Estimated by a model fitted to DFT

Li3PO4(110) covered by Pb(001) by ML-r²SCAN+rVV10 (remark: this method failed a lab check: a work of adhesion's change between two substrates) → work of separation 0.3 J/m²
Pt2Te3(0001) [R-3m]/Co(111) [Fm-3m] junction by ML-r²SCAN+rVV10 → work of separation 1.5 J/m²
BaMoO3(100) [Pm-3m]/ThRh3(110) [Pm-3m] junction by ML-r²SCAN+rVV10 → work of separation 2.5 J/m²
Sm(0001) [P6_3/mmc]/AlF3(0001) [R-3c] junction by ML-r²SCAN+rVV10 (remark: this method failed a lab check: work of separation) → work of separation 1 J/m²
Au(111) [Fm-3m]/NbFeSb(100) [F-43m] junction by ML-r²SCAN+rVV10 (remark: this method failed a lab check: work of separation) → work of separation 2.4 J/m²
Pm-3m LiTl(100) on I-42m Ag2BaGeS4(001) by ML-r²SCAN+rVV10 (remark: this method failed a lab check: work of separation) → work of separation 0.9 J/m²
CdF2(110) [Fm-3m]/PbTe(110) [Fm-3m] junction by ML-r²SCAN+rVV10 → work of separation 0.7 J/m²
P6222 TaGe2(10-11) on I4/mmm TiAl3(001) by ML-r²SCAN+rVV10 → work of separation 3.1 J/m²
YMg(100) [Pm-3m]/Bi(0001) [R-3m] junction by ML-r²SCAN+rVV10 → work of separation 1.8 J/m²
Pbcn V2C(010) on P42/mnm MgSb2O6(101) by ML-r²SCAN+rVV10 (remark: this method failed a lab check: work of separation) → work of separation 3.9 J/m²
Zr5Si3(0001) [P6_3/mcm]/WC(10-11) [P-6m2] junction by ML-r²SCAN+rVV10 → work of separation 4.1 J/m²
Ru(0001) on WSi2(101) (molybdenum disilicide structure) by ML-r²SCAN+rVV10 (remark: this method has passed no lab check, and failed one on pairs that react) → work of separation 4.6 J/m²
F-43m CdSe(110) on I-42m Cu2ZnSiTe4(110) by ML-r²SCAN+rVV10 → work of separation 0.6 J/m²
Sc3InN(110) [Pm-3m]/Al4C3(0001) [R-3m] junction by ML-r²SCAN+rVV10 (remark: this method failed a lab check: work of separation) → work of separation 1.4 J/m²
MoS2(0001) [P6_3/mmc]/Ca4Sb2O(001) [I4/mmm] junction by ML-r²SCAN+rVV10 → work of separation 0.4 J/m²
MgPd(111) [Pm-3m]/YRh2(111) [Fd-3m] junction by ML-r²SCAN+rVV10 → work of separation 2.7 J/m²
ZrB12(111) [Fm-3m]/La10Si8O3(10-10) [P6/mmm] junction by ML-r²SCAN+rVV10 → work of separation 3.3 J/m²
LaTaO4(001) [P2_1/c]/SiGe(110) [F-43m] junction by ML-r²SCAN+rVV10 → work of separation 1.1 J/m²
Pd2Si(11-21) [P-62m]/TiIr3(111) [Pm-3m] junction by ML-r²SCAN+rVV10 → work of separation 4.1 J/m²
I4/mcm W5Si3(101) on P63/mmc Nb2GaC(0001) by ML-r²SCAN+rVV10 → work of separation 5 J/m²
NiAs(10-10) [P6_3/mmc]/Nb3Sn(100) [Pm-3n] junction by ML-r²SCAN+rVV10 → work of separation 3.2 J/m²
CoGe(001) [C2/m]/YAg(100) [Pm-3m] junction by ML-r²SCAN+rVV10 → work of separation 4 J/m²
NbPd3(101) [I4/mmm]/ZrN(100) [Fm-3m] junction by ML-r²SCAN+rVV10 → work of separation 3.2 J/m²
Pm-3n Mo3Ga(110) on Pnma ThS2(011) by ML-r²SCAN+rVV10 (remark: this method failed a lab check: work of separation) → work of separation 2.5 J/m²